Machine-learning estimates, not calculations

Within estimated r2SCAN+rVV10, hexagonal Zr (0001) deposited on cubic SiC2N4 (111) (remark: this method failed a lab check: work of separation) is found to have an interfacial work of separation of 2.5 J m-2.